NbS2/1L ZrS2
functional: ML-r2SCAN+rVV10 with HSE06 band edges
remark: this method failed a lab check
Schottky barrier to the conduction band: 1.13 eV